Surrogate-model predictions

| crystal | symmetry | case | functional | binding energy (positive if they attract) (Fermi level at the conduction band's bottom) [eV] |
|---|---|---|---|---|
| zinc-blende GeSi | F-43m, #216 | substitutional platinum impurity at the silicon site next to a substitutional selenium impurity at the silicon site, an ordered alloy | estimated HSE06 | 0.47 |